At the ML-r2SCAN with HSE06 band edges level, the point defect P$_\text{Ge}$ in Hf$_{3}$GeO$_{8}$ (space group P-43m, cubic) (remark: further charges may be stable) shows a transition level above valence band (+1/0) of 5.26 eV.

According to ML-r2SCAN+rVV10 with HSE06 band edges, F on Te's site in Ca5SnTe6 (space group C2/m) (remark: further charges may be stable) has a transition level above valence band (+1/0) of 1.84 eV.

At the ML-HSE06 level, the point defect Vac$_\text{F}$ in BiIrF$_{6}$ (bismuth iridium fluoride) (space group R-3, rhombohedral) (remark: further charges may be stable) shows a transition level above valence band (+1/0) of 0.78 eV.

At the ML-r2SCAN+rVV10 with HSE06 band edges level, the point defect Hf$_\text{i}$ in BaHf$_{3}$Mg$_{2}$Te$_{9}$ (barium hafnium magnesium telluride) (space group Cc, monoclinic) (remark: further charges may be stable) shows a transition level above valence band (+1/0) of 1.05 eV.

According to ML-HSE06, the point defect Te$_\text{Be}$ in beryllium telluride (space group P6$_{3}$mc, hexagonal) (remark: further charges may be stable) has a transition level above valence band (+1/0) of 0.56 eV.

At the ML-r2SCAN with HSE06 band edges level, the point defect O$_\text{As}$ in ordered GaAs$_{0.875}$P$_{0.125}$ (space group F-43m, cubic) (remark: further charges may be stable) shows a transition level above valence band (+1/0) of 0.93 eV.

At the ML-r2SCAN with HSE06 band edges level, the point defect Ca$_\text{O}$ in K$_{2}$Na$_{2}$OBr$_{2}$ (space group I4/mmm, tetragonal) (remark: further charges may be stable) shows a transition level above valence band (+1/0) of 2.73 eV.

At the ML-HSE06 level, the point defect Cu$_\text{Li}$ in lithium indate (space group R-3m, rhombohedral) (remark: further charges may be stable) shows a transition level above valence band (+1/0) of 2.17 eV.

According to ML-r2SCAN with HSE06 band edges, the point defect Te$_\text{Se}$ in Ba$_{2}$B$_{4}$Se$_{13}$ (space group P2$_{1}$/c, monoclinic) (remark: further charges may be stable) has a transition level above valence band (+1/0) of 0.15 eV.

At the ML-HSE06 level, interstitial Ta in Li3TaTe4 (space group P-43m) (remark: further charges may be stable) shows a transition level above valence band (+1/0) of 1.51 eV.

At the ML-DD-RSH-CAM level, the point defect F$_\text{i}$ in Rb$_{2}$H$_{2}$IClF$_{2}$ (space group P2$_{1}$/c, monoclinic) (remark: further charges may be stable) shows a transition level above valence band (+1/0) of 2.45 eV.

According to ML-HSE06, the point defect Cr$_\text{i}$ in Cr$_{2}$SeS$_{2}$ (space group Immm, orthorhombic) (remark: further charges may be stable) has a transition level above valence band (+1/0) of 1.18 eV.

At the ML-r2SCAN+rVV10 with HSE06 band edges level, Mo on Te's site in BeMoTeO6 (space group P21212) (remark: further charges may be stable) shows a transition level above valence band (+1/0) of 2.60 eV.

According to ML-HSE06, Nb on Zr's site in PbZrO3 (space group I4/m) (remark: further charges may be stable) has a transition level above valence band (+1/0) of 3.14 eV.

At the ML-r2SCAN with HSE06 band edges level, the point defect Zr$_\text{Sr}$ in SrWON$_{2}$ (space group P1, triclinic) (remark: further charges may be stable) shows a transition level above valence band (+1/0) of 1.45 eV.

At the ML-r2SCAN with HSE06 band edges level, the point defect Vac$_\text{C}$ in sodium lithium carbonate (space group P-62m, hexagonal) (remark: further charges may be stable) shows a transition level above valence band (+1/0) of 1.39 eV.

According to ML-HSE06, the point defect S$_\text{Sb}$ in CsSnSb (cesium tin antimonide) (space group P3m1, trigonal) (remark: further charges may be stable) has a transition level above valence band (+1/0) of 0.58 eV.

According to ML-DD-RSH-CAM, the point defect F$_\text{Se}$ in Rb$_{2}$Se$_{2}$ (rubidium selenide) (space group P-62m, hexagonal) (remark: further charges may be stable) has a transition level above valence band (+1/0) of 1.32 eV.

According to ML-DD-RSH-CAM, interstitial H in Sr3BiN (space group Pm-3m) (remark: further charges may be stable) has a transition level above valence band (+1/0) of 0.99 eV.

At the ML-HSE06 level, the point defect Na$_\text{Te}$ in NaMg$_{3}$InTe$_{5}$ (sodium magnesium indium telluride) (space group P2$_{1}$3, cubic) (remark: further charges may be stable) shows a transition level above valence band (+1/0) of 1.79 eV.

At the ML-HSE06 level, In vacancy in CuMg2InSe4 (space group I-42m) (remark: further charges may be stable) shows a transition level above valence band (+1/0) of 0.43 eV.

According to ML-HSE06, the point defect P$_\text{Se}$ in ZnInAsSe (space group R3m, rhombohedral) (remark: further charges may be stable) has a transition level above valence band (+1/0) of 0.01 eV.

According to ML-HSE06, the point defect Vac$_\text{K}$ in KLuCoO$_{3}$ (potassium lutetium cobalt oxide) (space group Cmcm, orthorhombic) (remark: further charges may be stable) has a transition level above valence band (+1/0) of 0.13 eV.

According to ML-HSE06, the point defect Se$_\text{As}$ in lanthanum diarsenide (space group P2$_{1}$/c, monoclinic) (remark: further charges may be stable) has a transition level above valence band (+1/0) of 0.27 eV.

According to ML-HSE06, a vanadium-on-Ir substitution in CaIrO$_{4}$ (calcium iridium oxide) (space group C2/c, monoclinic) (remark: further charges may be stable) has a transition level above valence band (+1/0) of 0.53 eV.

According to ML-HSE06, the point defect O$_\text{i}$ in mercury(I) molybdate (space group Fddd, orthorhombic) (remark: further charges may be stable) has a transition level above valence band (+1/0) of 0.51 eV.

At the ML-r2SCAN with HSE06 band edges level, the point defect F$_\text{O}$ in C$_{5}$H$_{3}$N$_{3}$O$_{2}$ (space group P1, triclinic) (remark: further charges may be stable) shows a transition level above valence band (+1/0) of 0.81 eV.

At the ML-r2SCAN with HSE06 band edges level, the point defect Zn$_\text{Cu}$ in Cu$_{2}$HgSiTe$_{2}$S$_{2}$ (space group C2, monoclinic) (remark: further charges may be stable) shows a transition level above valence band (+1/0) of 1.04 eV.

At the ML-HSE06 level, an O vacancy (V_O) in Ba2CuTeO6 (space group C2/m) (remark: further charges may be stable) shows a transition level above valence band (+1/0) of 1.51 eV.

According to ML-HSE06, Zr on La's site in LaMg3Bi3 (space group R-3) (remark: further charges may be stable) has a transition level above valence band (+1/0) of 0.50 eV.

According to ML-DD-RSH-CAM, the point defect Be$_\text{B}$ in BaZn(BO$_{3}$)F (space group P-6, hexagonal) (remark: further charges may be stable) has a transition level above valence band (+1/0) of 1.89 eV.

According to ML-HSE06, the point defect O$_\text{i}$ in Ga$_{17}$O$_{21}$N$_{3}$ (space group P1, triclinic) (remark: further charges may be stable) has a transition level above valence band (+1/0) of 1.05 eV.